Machine-learning estimates, not calculations

4H-SiC, In_Si-Sc_C complex
functional: ML-predicted HSE06
Fermi-level-dependent binding energy at mid-gap: 0.76 eV